formula	space group	case	theory	remark	result
(100) tetragonal Tl₂ZnGeO₄ surface	I4̄2m	-	ML-DFT (r2SCAN)	-	ionization energy 5.97 eV
hexagonal BaEr₂Ga₆O₁₃ (barium erbium gallium oxide)	P6₃cm	-	ML-DFT (r2SCAN)	without LO-TO splitting	top optical phonon 778 cm-1
amorphous Ge5Te68Se27	-	-	ML-r²SCAN+rVV10	a learned potential made the glass	density 5.35 g/cm³
amorphous Sb32Se53Te15	-	-	ML-r²SCAN+rVV10	a learned potential made the glass	density 5.32 g/cm³
dicalcium silicide (100) deposited on AlGaAs₂ (100) [zincblende (110)]	-	-	ML-r²SCAN+rVV10	this method failed a lab check	work of separation 1.31 J/m²
orthorhombic Li₄Tl₂MoAs₄O₁₈	C222₁	-	ML-r²SCAN+U	-	predicted band gap 2.27 eV
tetragonal SrBe₃SnN₄ (strontium beryllium tin nitride)	I4₁/a	-	ML-r²SCANh	-	electronic permittivity 5.09
rhombohedral SrMo₆Te₈ (strontium molybdenum telluride)	R3̄	(112̄3) facet	ML-DFT (r2SCAN)	-	work function 4.84 eV
orthorhombic PrZr₅NbZn₂Cu₂	Fmmm	-	ML-DFT (r2SCAN)	without LO-TO splitting	top optical phonon 233 cm-1
iridium (001)/Ga-terminated Ti₂GaC (0001) stack	-	-	ML-r²SCAN+rVV10	this method failed a lab check	work of separation 5.07 J/m²
SnF2	Pnma	-	ML-r²SCAN+rVV10	-	shear modulus 13.2 GPa
a-Hf₀.₅₅La₀.₄₅O₁.₃₅₈N₀.₂₇₈	-	-	ML-r²SCAN+rVV10	a learned potential made the glass	formation energy -3.38 eV/atom
(001) monoclinic Al₄Ti₄Ta₃NbO₂₄ surface	Pm	-	ML-r²SCAN+rVV10	-	surface energy 1.11 J/m2
Hf6Fe5Cu	Immm	(011) surface	ML-DFT (r2SCAN)	-	work function 3.68 eV
AgCd2GaS4	I-42m	-	ML-DFT (r2SCAN)	-	bulk modulus 64 GPa
(010) triclinic C₂₃H₂₂O₅ surface	P1	-	ML-r²SCAN+rVV10	-	surface energy 0.09 J/m2